Machine-learning estimates for materials that may not exist.

## AgS<sub>3</sub>SbSn<sub>5</sub>Te<sub>7</sub> (No. 62)
ML-HSE06 results
predicted E<sub>g</sub>: 0.10 eV